Surrogate-model predictions

Q: What does ML-r2SCAN+rVV10 give for P6222 NbSi2(10-10) on Pm-3n Mo3Ge(100)?
A: The ideal work of separation (W_sep) is 4.75 J/m².

Q: What does ML-r2SCAN+rVV10 give for Fm-3m Ag(100) on I4/mcm CuAl2(110)?
A: The ideal work of separation (W_sep) is 2.11 J/m².

Q: What does ML-r2SCAN+rVV10 give for the face-centered cubic Al(110)/hexagonal LaGa₂(101̄2) interface?
A: The ideal work of separation (W_sep) is 2 J/m².

Q: What does ML-r2SCAN+rVV10 give for the tetragonal Bi₂O₂Te(101)/cubic ZnS(111)B interface?
A: The ideal work of separation (W_sep) is 0.94 J/m².

Task: estimate the ML-r2SCAN+rVV10 result for the tetragonal CdSnP₂(100)/orthorhombic perovskite BaTiO₃(010) interface.
Answer: ideal work of separation (W_sep) 0.64 J/m²

Q: What does ML-r2SCAN+rVV10 give for the rhombohedral SbI₃(011̄2)/tetragonal Ba₂ZrO₄(110) interface?
A: The ideal work of separation (W_sep) is 0.64 J/m².

Q: What does ML-r2SCAN+rVV10 give for the pyrite-type PdSb₂(110)/cubic Ir(111) interface?
A: The ideal work of separation (W_sep) is 2.83 J/m².

Task: estimate the ML-r2SCAN+rVV10 result for the tetragonal ScVO₄(101)/tetragonal AlInP₂(001) [zincblende (100)] interface.
Answer: ideal work of separation (W_sep) 0.89 J/m²

Task: estimate the ML-r2SCAN+rVV10 result for the γ-Ni(110)/cubic Nb₃Sn(100) interface.
Answer: ideal work of separation (W_sep) 4.32 J/m²

Task: estimate the ML-r2SCAN+rVV10 result for the hexagonal WC(101̄0)/trigonal CaZn₂P₂(101̄1) interface (remark: this method failed a lab check: work of separation).
Answer: ideal work of separation (W_sep) 1.34 J/m²

Q: What does ML-r2SCAN+rVV10 give for Cmcm Zr3AlN(001) on Cmcm LaRh(001)?
A: The ideal work of separation (W_sep) is 2.58 J/m².

Q: What does ML-r2SCAN+rVV10 give for the C49 ZrSi₂(021)/tetragonal Pt₂Si(112) interface?
A: The ideal work of separation (W_sep) is 2.86 J/m².

Task: estimate the ML-r2SCAN+rVV10 result for Fd-3m LuRh2(100) on Pm-3m ZrRh3(100).
Answer: ideal work of separation (W_sep) 3.83 J/m²

Q: What does ML-r2SCAN+rVV10 give for the chalcopyrite-type CuPN₂(110)/chalcopyrite CuInTe₂(103) interface?
A: The ideal work of separation (W_sep) is 0.78 J/m².

Task: estimate the ML-r2SCAN+rVV10 result for the γ-Ni(111)/cubic MgAu(110) interface.
Answer: ideal work of separation (W_sep) 2.92 J/m²

Q: What does ML-r2SCAN+rVV10 give for the defect chalcopyrite ZnIn₂Te₄(100)/cubic ScPtSb(100) interface?
A: The ideal work of separation (W_sep) is 1.11 J/m².